Mn2Pd (Pnma); ML-r2SCAN; ρ(300 K) 37.7 micro-ohm cm
B5La2 (I4/mcm); ML-PBEsol; ρ(300 K) 51 micro-ohm cm